Estimates, from a fitted model

# ML-estimated average atomic volume [Å³/atom]; ML-estimated highest phonon frequency [wavenumbers]; ML-estimated melting temperature [K]; ML-estimated Debye θ [K]
Ru₃IO₄ 13.77 662 1500 340
YH₅Mg₆P₂O₆ (P2₁/c, No. 14) 12.19 2032 1300 510
SrCeF₄ 16.07 359 1500 330
YbNO4 11.91 1346 1100 340
Mn₃V₄H₂Ba₂O₁₆ (P2₁/c, No. 14) 12.85 1398 1300 380
Fe4Cu3Pb2O11 11.62 649 1400 350
RbV₂CrO₁₁ 15.94 1078 670 270
Ca₂.₂₅Mg₀.₇₅Fe₂O₆ 11.92 689 1800 500